{"compound": "(010)-oriented Pt5Ge surface", "space_group": "P-1", "method": "ML-r2SCAN", "γ_surf [J/m^2]": 1.52}
{"compound": "TiMoSn", "space_group": "I4/mmm", "system": "(116) surface", "method": "ML-PBEsol", "γ_surf [J/m^2]": 1.76}
{"compound": "(10-1)-oriented Sc3RuCl4 surface", "space_group": "P2_1/m", "method": "ML-r2SCAN+rVV10", "γ_surf [J/m^2]": 0.15}
{"compound": "(001)-oriented C6H8N4S surface", "space_group": "P2_1/c", "method": "ML-r2SCAN+rVV10", "γ_surf [J/m^2]": 0.16}
{"compound": "CaCo2GeP", "space_group": "I4mm", "system": "(100) surface", "method": "ML-r2SCAN", "γ_surf [J/m^2]": 1.39}
{"compound": "Ba10As6O25", "space_group": "P-6", "system": "(10-10) surface", "method": "ML-r2SCAN", "γ_surf [J/m^2]": 0.64}
{"compound": "(211)-oriented CdGa2Cu2Hg3Te8 surface", "space_group": "I-42m", "method": "ML-r2SCAN+rVV10", "γ_surf [J/m^2]": 0.42}
{"compound": "(101)-oriented ZnCdS2 surface", "space_group": "I-42d", "method": "ML-r2SCAN+rVV10", "γ_surf [J/m^2]": 0.76}
{"compound": "(131)-oriented Zr3Ru surface", "space_group": "Cmcm", "method": "ML-r2SCAN", "γ_surf [J/m^2]": 1.76}
{"compound": "Tl3In2S2", "space_group": "R-3m", "system": "(0001) surface", "method": "ML-r2SCAN", "γ_surf [J/m^2]": 0.19}
{"compound": "(110)-oriented LiAg6Cd surface", "space_group": "P4/mmm", "method": "ML-r2SCAN", "γ_surf [J/m^2]": 0.92}
{"compound": "(110)-oriented Sr2Ca4As3Au3 surface", "space_group": "Pmc2_1", "method": "ML-r2SCAN+rVV10", "γ_surf [J/m^2]": 0.87}